# Values estimated by a neural network

With ML-DFT (r2SCAN), we obtain for a dilute Mn solute in W (Pm-3n) a ΔH_sol (elemental solute reference) of 0.48 eV.

Calculations on a (102) slab of BaBrCl (Pnma) with ML-r2SCAN+rVV10 yield a γ_surf of 0.41 J/m2.